Estimated by a model fitted to DFT

rhombohedral LaAlO3, C on La's site next to Mn on La's site
functional: ML-estimated HSE06
remark: shallow levels aren't counted
CBM-referenced depth of ε(-4/-5): 0.5 eV

diamond cubic silicon (Fd-3m), complex of the Be interstitial and the vanadium interstitial
functional: ML-estimated hybrid DFT (HSE06)
remark: shallow levels aren't counted
(2+/1+) thermodynamic transition level above the valence band edge: 0.09 eV

zinc-blende SiGe, Se_Ge substitutional defect next to a vacancy on the Ge sublattice, an ordered alloy
functional: ML-estimated HSE06
pair binding energy for a Fermi level at the conduction band's bottom: 1.58 eV

low quartz (silica), defect pair of a F substitutional on O and a vanadium interstitial
functional: surrogate HSE06
remark: shallow levels aren't counted
trap level E_t − E_v (2-/-): 7.52 eV

CdTe (F-43m), mobile interstitial He in charge state 0, zinc-blende
functional: ML-predicted r2SCAN
kinetic barrier to long-range diffusion: 0.55 eV

HfO2 (Pca21), Re on Hf's site next to interstitial Fe
functional: estimated HSE06
binding energy (Fermi level at mid-gap): 0.18 eV

sapphire (Al2O3), Co_i interstitial beside Zr replacing an Al atom
functional: ML-estimated HSE06
pair binding energy (Zr_Al(-1) + Co_i(-1) → Zr_Al–Co_i(-2)): 1.3 eV

MgO (Fm-3m), complex of one S atom in place of a host O atom and one Sn atom in place of a host Mg atom at nearest-neighbour separation
functional: ML-HSE06
Fermi-level-dependent binding energy at the valence band's top: -1.01 eV

2H-MoS2, As-on-Mo substitution and Se on the S sublattice side by side
functional: surrogate HSE06
remark: shallow levels aren't counted
energy of the 0/-1 transition above the valence band top: 0.26 eV

cubic GaAs, S on As's site next to interstitial Cu
functional: ML-estimated HSE06
binding energy (positive if they attract) (Fermi level at the conduction band's bottom): 0.66 eV

tetragonal SrTiO3 (I4/mcm), complex of Ga at a site normally held by Ti and Ge occupying one Ti site at nearest-neighbour separation
functional: ML-predicted HSE06
equilibrium binding energy at the host's own trapped hole's level: 0.07 eV

sinoite (Si2N2O), V_N defect and one Te atom in place of a host O atom on neighbouring sites
functional: ML-predicted HSE06
remark: shallow levels aren't counted
position of the +1/0 level above the VBM: 2.95 eV